Estimated by a model fitted to DFT

According to ML-estimated r2SCAN+rVV10, Pm-3m MgAg(100) on P4/mcc NbTe4(110) has a W_sep of 1.35 J/m2. According to ML-estimated r2SCAN+rVV10, R-3m RbErO2(10-14) on R-3m BaNiF6(10-10) has a W_sep of 1.19 J/m2. According to ML-estimated r2SCAN+rVV10, cubic PbS(100) with a hexagonal WC(112̄0) overlayer (remark: this method failed a lab check: work of separation) has a W_sep of 2.14 J/m2. At the ML-estimated r2SCAN+rVV10 level, P-421m BaS3(100) on Fm-3m MgSe(100) shows a W_sep of 0.38 J/m2. According to ML-estimated r2SCAN+rVV10, cubic PbTiO₃(110) with an orthorhombic CdP₂(100) overlayer has a W_sep of 0.89 J/m2. According to ML-estimated r2SCAN+rVV10, P6/mmm BaAg5(10-10) on Pnnm CuSe2(010) has a W_sep of 1.65 J/m2. At the ML-estimated r2SCAN+rVV10 level, tetragonal Nd₂O₂Te(103) with a hexagonal C(0001) overlayer (remark: this method failed a lab check: work of separation) shows a W_sep of 0.26 J/m2. At the ML-estimated r2SCAN+rVV10 level, hexagonal AlB₂(0001) with a cubic Ir(111) overlayer shows a W_sep of 5.28 J/m2. At the ML-estimated r2SCAN+rVV10 level, P63/mmc Tc(10-11) on P6/mmm MgB2(0001) shows a W_sep of 6.02 J/m2. At the ML-estimated r2SCAN+rVV10 level, tetragonal NbAs(103) with a cubic TaC(100) overlayer shows a W_sep of 1.34 J/m2. At the ML-estimated r2SCAN+rVV10 level, hexagonal ZnO(101̄0) with an orthorhombic Hf₃AlN(001) overlayer (remark: this method failed a lab check: work of separation) shows a W_sep of 2.54 J/m2. At the ML-estimated r2SCAN+rVV10 level, orthorhombic Ag₃AsS₄(110) with an orthorhombic SrSn(010) overlayer (remark: this method failed a lab check: work of separation) shows a W_sep of 1.23 J/m2.